# Predictions of a model fitted to DFT for real and hypothetical materials (not first-principles results)

We ran ML-r2SCAN+rVV10 with HSE06 band edges on lead replacing bismuth (PbBi) in monoclinic LaBi₃Se₆ in P2₁/m, No. 11 (Δμ at the growth limit of lowest defect ΔHf) (remark: further charges may be stable) and found that its ΔHf (EF = E_VBM + Eg/2) is 0.1 eV.

When germanium replacing arsenic (GeAs) in sinnerite (Cu₆As₄S₉) (Δμ at the growth limit of lowest defect ΔHf) is calculated with ML-r2SCAN with HSE06 band edges (remark: further charges may be stable), the ΔHf (EF = E_VBM + Eg/2) is 0.1 eV.